cubic Cu3TaS4(100)/cubic C(100) junction
functional: ML-r2SCAN+rVV10
remark: this method failed a lab check
work of separation (WoS): 0.97 J m-2

I-42d ZnSnP2(110) on Pm-3m SrTl(111)
functional: ML-r2SCAN+rVV10
remark: this method failed a lab check
work of separation (WoS): 1.49 J m-2

cubic Li2Te(111)/fcc Ni(100) junction
functional: ML-r2SCAN+rVV10
remark: this method failed a lab check
work of separation (WoS): 1.50 J m-2

defect chalcopyrite ZnIn2Te4(100)/rhombohedral double perovskite Ba2BiSbO6(11-20) junction
functional: ML-r2SCAN+rVV10
remark: this method failed a lab check
work of separation (WoS): 0.41 J m-2

cubic Na2S(110)/tetragonal TiAl3(112) junction
functional: ML-r2SCAN+rVV10
remark: this method failed a lab check
work of separation (WoS): 0.88 J m-2

I-42d MgGeAs2(100) on P63/mmc InGaO3(11-20)
functional: ML-r2SCAN+rVV10
remark: this method failed a lab check
work of separation (WoS): 1.53 J m-2

cubic FeRh(111)/trigonal MgBr2(0001) junction
functional: ML-r2SCAN+rVV10
remark: this method failed a lab check
work of separation (WoS): 0.41 J m-2

orthorhombic AlGaN2(100) [wurtzite (11-20)]/orthorhombic GdScO3(110) junction, coincidence cell 2
functional: ML-r2SCAN+rVV10
remark: this method failed a lab check
work of separation (WoS): 2.53 J m-2

tetragonal Mo2N(001)/cubic CaSe(100) junction, coincidence cell 2
functional: ML-r2SCAN+rVV10
remark: this method failed a lab check
work of separation (WoS): 1.04 J m-2

cubic Rb2TeCl6(111)/tetragonal CuBSe2(110) junction
functional: ML-r2SCAN+rVV10
remark: this method failed a lab check
work of separation (WoS): 0.19 J m-2

orthorhombic Cu3AsS4(010)/C-type Gd2O3(110) junction
functional: ML-r2SCAN+rVV10
remark: this method failed a lab check
work of separation (WoS): 0.87 J m-2

cubic AlSb(110)/hexagonal Pr(0001) junction
functional: ML-r2SCAN+rVV10
remark: this method failed a lab check
work of separation (WoS): 1.93 J m-2

hexagonal BeO(10-10)/β-Mn-type Mo3Al2C(100) junction
functional: ML-r2SCAN+rVV10
remark: this method failed a lab check
work of separation (WoS): 1.58 J m-2

cubic pyrochlore Ca2Ta2O7(100)/cubic In2O3(100) junction
functional: ML-r2SCAN+rVV10
remark: this method failed a lab check
work of separation (WoS): 2.18 J m-2

orthorhombic Ni2Si(101)/monoclinic Ba2ZnO3(001) junction
functional: ML-r2SCAN+rVV10
remark: this method failed a lab check
work of separation (WoS): 1.53 J m-2

tetragonal HfH2(112)/pyroxene-type BiGaO3(001) junction
functional: ML-r2SCAN+rVV10
remark: this method failed a lab check
work of separation (WoS): 2.06 J m-2

Fm-3m Mg2Sn(111) on P63/mmc InSe(0001)
functional: ML-r2SCAN+rVV10
remark: this method failed a lab check
work of separation (WoS): 0.38 J m-2

cubic KHgF3(100)/orthorhombic Cu3AsS4(110) junction
functional: ML-r2SCAN+rVV10
remark: this method failed a lab check
work of separation (WoS): 0.84 J m-2

tetragonal HfH2(101)/cubic ScNiSb(110) junction
functional: ML-r2SCAN+rVV10
remark: this method failed a lab check
work of separation (WoS): 1.96 J m-2

orthorhombic BaSiN2(010)/monoclinic Ba3As14(010) junction
functional: ML-r2SCAN+rVV10
remark: this method failed a lab check
work of separation (WoS): 0.39 J m-2

monoclinic Pt5Se4(001)/cubic NaCl(100) junction
functional: ML-r2SCAN+rVV10
remark: this method failed a lab check
work of separation (WoS): 0.30 J m-2

Fe2P-type Pd2Si(0001)/cubic BAs(110) junction
functional: ML-r2SCAN+rVV10
remark: this method failed a lab check
work of separation (WoS): 1.87 J m-2

tetragonal TiAl(001)/orthorhombic ZrTe5(010) junction
functional: ML-r2SCAN+rVV10
remark: this method failed a lab check
work of separation (WoS): 2.41 J m-2

half-Heusler ZrCoBi(110)/chalcopyrite CuAlTe2(110) junction, coincidence cell 2
functional: ML-r2SCAN+rVV10
remark: this method failed a lab check
work of separation (WoS): 1.84 J m-2